Estimates from a network trained on simulations for materials that may not exist:

Calculations on Mg7In7WAu4 (C2/m) with ML-r2SCAN meta-GGA (remark: without LO-TO splitting) yield a highest phonon wavenumber at q = 0 (without LO–TO splitting) of 246 cm-1.
Calculations on a (101) slab of TlVPS5 (C2/m, #12) (from the bulk band edges) with ML-HSE06 hybrid DFT yield an ionization potential (IP) of 6.2 eV.
Calculations on a (130) slab of Sr3BiRu2O9 (C2/c, #15) (from the bulk band edges) with ML-HSE06 hybrid DFT yield an ionization potential (IP) of 5.4 eV.
With ML-r2SCAN+rVV10, we obtain for a-HfO2–Al2O3 (74.2 mol% HfO2, 25.8 mol% Al2O3) (remark: a learned potential made the glass) a material density of 7.4 g cm⁻³.
With ML-r2SCAN meta-GGA, we obtain for Ag3SbTe4 (Pmn2_1, #31) a static dielectric constant κ of 15.
With ML-DD-RSH-CAM, we obtain for a Se monovacancy in K2In2SeO3 (C2, #5) (remark: further charges may be stable) a transition level ε(−1/0) measured from the VBM of 3.8 eV.
Calculations on the Si_Pa + Pa_Si antisite pair in Pa3Si (I4/mmm, #139) (charge: 0) with ML-r2SCAN meta-GGA yield an antisite pair formation energy (nearby sites) of 1.9 eV.
With ML-r2SCAN meta-GGA, we obtain for Ag at infinite dilution in Sn (I4_1/amd, #141) a heat of solution with respect to the pure elemental solute of 0.4 eV.
Calculations on the Tm2O2S (0001)/Si (111) interface with ML-r2SCAN+rVV10 (remark: this method failed a lab check) yield a work of separation of 1.3 J m-2.
With ML-r2SCAN meta-GGA, we obtain for a (100) slab of Sr2Ge3 (Cmcm, #63) an E_vac − E_F of 2.9 eV.
With ML-r2SCAN meta-GGA, we obtain for ErGa3 on InGaAs2(110) an interfacial energy γ of 0.3 J m-2.
Calculations on a (100) slab of Ir3Pd (Pm-3n, #223) with an ML model of the study of adsorption in HSE06 (starting from r2SCAN's structures) yield an adsorption energy E_ads of H at the HSE06 level of -0.8 eV.
Calculations on Cu4Hg4PdPt7O24 (C2/m, #12) with ML-HSE06, on the structure from r2SCAN+U yield an ion-clamped dielectric constant of 6.6.
Calculations on a (0001) slab of MnInGaF6 (R32, #155) (from the bulk band edges) with ML-HSE06 hybrid DFT yield an ionization potential (IP) of 6.3 eV.
Calculations on Fe81Ga9P10 metallic glass (at.%) with ML-r2SCAN meta-GGA (remark: a learned potential made the glass) yield a material density of 7.4 g cm⁻³.
Calculations on Y4AsTe3 (Cmmm, #65) with ML-r2SCAN meta-GGA yield a bulk resistivity at room temperature of 42 μΩ cm.